{"formula": "Y3Au2Ge2(112) surface", "sg": "Immm", "xc": "ML-r2SCAN", "surface energy per unit area [J m⁻²]": 1.07}
{"formula": "ZrP2(10-10) surface", "sg": "P-3m1", "xc": "ML-r²SCAN+D4", "surface energy per unit area [J m⁻²]": 0.97}
{"formula": "LiZrCo", "sg": "Cmcm", "case": "(201) surface", "xc": "ML-r²SCAN+rVV10", "surface energy per unit area [J m⁻²]": 1.32}
{"formula": "Y16Mg8Al21Ag3(11-20) surface", "sg": "P-3m1", "xc": "ML-r2SCAN", "surface energy per unit area [J m⁻²]": 1.27}
{"formula": "Sc4GeC3(10-12) surface", "sg": "P6_3/mmc", "xc": "ML-r2SCAN", "surface energy per unit area [J m⁻²]": 1.66}
{"formula": "Ti8Zr16O47Te(100) surface", "sg": "P1", "xc": "ML-r2SCAN", "surface energy per unit area [J m⁻²]": 1.10}
{"formula": "MgCo(100) surface", "sg": "Pm-3m", "xc": "ML-r2SCAN", "surface energy per unit area [J m⁻²]": 1.29}
{"formula": "Al2In9GaP12(0001) surface", "sg": "P-3", "xc": "ML-r²SCAN+rVV10", "surface energy per unit area [J m⁻²]": 0.89}
{"formula": "Cs4Sb2IBrCl10", "sg": "P4mm", "case": "(110) surface", "xc": "ML-r2SCAN", "surface energy per unit area [J m⁻²]": 0.10}
{"formula": "Au3Sn(211) surface", "sg": "Pm-3m", "xc": "ML-PBEsol", "surface energy per unit area [J m⁻²]": 0.68}
{"formula": "AlMg2(331) surface", "sg": "Fd-3m", "xc": "ML-r2SCAN", "surface energy per unit area [J m⁻²]": 0.75}
{"formula": "Pb2ZnSeO6(100) surface", "sg": "C2/c", "xc": "ML-r2SCAN", "surface energy per unit area [J m⁻²]": 0.50}
{"formula": "ordered Zr0.25Ti0.75Sb0.5P0.5(01-13) surface", "sg": "P3m1", "xc": "ML-r2SCAN", "surface energy per unit area [J m⁻²]": 1.36}
{"formula": "Ga2Ge2O7(001) surface", "sg": "P2_1/c", "xc": "ML-r2SCAN", "surface energy per unit area [J m⁻²]": 0.95}
{"formula": "Zr2Fe2Zn(010) surface", "sg": "Immm", "xc": "ML-r2SCAN", "surface energy per unit area [J m⁻²]": 1.89}
{"formula": "ordered In0.8Ga0.2As(11-23) surface", "sg": "R3m", "xc": "ML-r2SCAN", "surface energy per unit area [J m⁻²]": 0.70}